| compound | theory | remark | electron barrier [eV] |
|---|---|---|---|
| monolayer phosphorene/1T-TaS2 | ML-r2SCAN+rVV10 with HSE06 band edges | this method failed a lab check | 1.18 |
| monolayer MoSi2N4 on HfSiS | ML-r2SCAN+rVV10 with HSE06 band edges | this method failed a lab check | 1.18 |
| monolayer WSSe (Se side down) on Sb(01-12) | ML-r2SCAN+rVV10 with HSE06 band edges | this method failed a lab check | 0.94 |
| monolayer PdSe2 on TaC(100) | ML-r2SCAN+rVV10 with HSE06 band edges | this method failed a lab check | 0.77 |
| monolayer bismuth oxybromide/gallium(010) | ML-r2SCAN+rVV10 with HSE06 band edges | this method failed a lab check | -0.29 |
| monolayer hafnium disulfide/iridium ditelluride | ML-r2SCAN+rVV10 with HSE06 band edges | this method failed a lab check | 0.31 |
| monolayer SnSe2 on ZrN(100) | ML-r2SCAN+rVV10 with HSE06 band edges | this method failed a lab check | 0.00 |
| monolayer arsenene/thallium(0001) | ML-r2SCAN+rVV10 with HSE06 band edges | this method failed a lab check | 0.49 |